Surrogate-model predictions

* sapphire (Al2O3), interstitial Cr adjacent to Be occupying one Al site: ML-HSE06 binding energy (attraction positive) for Be_Al(-1) + Cr_i(0) → Be_Al–Cr_i(-1) 0.59 eV
* c-Si, Se on Si's site next to interstitial Cr: ML-estimated HSE06 binding energy of the neutral pair 0.98 eV
* α-quartz SiO2, vacant Si site immediately neighbouring the Sn-on-Si substitution: ML-predicted HSE06 charge-neutral pair binding energy 1.53 eV
* Si2N2O (Cmc21), V_Si vacancy beside a Sr atom occupying a Si site: estimated HSE06 E_B (neutral) 3.78 eV